Estimates, from a fitted model

# ML-estimated highest optical mode frequency [cm⁻¹]; ML-estimated bulk modulus B [gigapascals]; ML-estimated thermal conductivity k [W/(m K)]
Fe3.25Ru0.05As | 314 123 7.3
Sr2CaGe2S7 | 447 43.1 1.07
InMgS3 | 388 66 2.03
GaB2 | 897 155 77
CoI0.92Br0.08N2O2 | 1584 17.1 2.66
La3W(BrO2)3 | 759 83 1.41
Pr(SeH)3 | 2149 27.2 1.26
Li3OSe3Cl | 746 23.3 1.12
IrH4C6Br2O2 | 3533 11.2 2.00
Fe2W3O8 | 778 154 5.3
Hf0.994Zr0.006GeO4 | 807 247 6.8
Sr2ScCoO5 | 734 114 3.06
La3TmSe6 | 214 67 0.97
Rb2MoF6 | 610 23.0 1.76
NiY0.69Fe1.31O4 [Fd-3m] | 685 170 5.4
AgSrCO3F | 1543 63 1.18
Zr0.2104Sn0.8Hf0.0097Si0.9709P0.0073O4 | 1032 152 6.2
DyOs3Sb2 [P6/mmm] | 241 171 8.6
Tm1.2Ho0.8O3 | 627 151 4.83
Sr0.4Ba0.6Si2 | 446 41.4 14.1
Ni0.382Fe0.652In1.956O4 | 665 174 4.85
ZnGaNiAg2F9 | 611 76 1.11
Sr2GaFe2BiO8 | 745 104 1.93
InBi2BrO4 | 535 75 1.70